Machine-learning estimates, not calculations

Crystal & Theory & Remark & Result \\
\hline
orthorhombic Zn2SnO4(101) [spinel (111)]/tetragonal ZrO2(101) interface & surrogate r2SCAN+rVV10 & - & work of interfacial separation 1.01 J m-2 \\
Pm-3m SrHg(100) on Fm-3m AgBr(100) & surrogate r2SCAN+rVV10 & this method failed a lab check: work of separation & work of interfacial separation 1.45 J m-2 \\
hexagonal NiSb(10-10)/bcc Cs(110) interface & surrogate r2SCAN+rVV10 & - & work of interfacial separation 1.04 J m-2 \\
tetragonal Ni3P(100)/bcc Mo(100) interface & surrogate r2SCAN+rVV10 & - & work of interfacial separation 5.14 J m-2 \\
rhombohedral As(0001)/cubic ScAs(100) interface & surrogate r2SCAN+rVV10 & - & work of interfacial separation 0.55 J m-2 \\
rhombohedral PtTe(0001)/rhombohedral Ni3S2(10-11) interface & surrogate r2SCAN+rVV10 & - & work of interfacial separation 0.82 J m-2 \\
Rh(001) on Si-ended Mo3Si(110) (A15 structure) & surrogate r2SCAN+rVV10 & this method has passed no lab check, and failed one on pairs that react & work of separation (WoS) 4.98 J m-2 \\
rhombohedral Y2C(10-14)/cubic HfB12(110) interface & surrogate r2SCAN+rVV10 & - & work of interfacial separation 3.67 J m-2 \\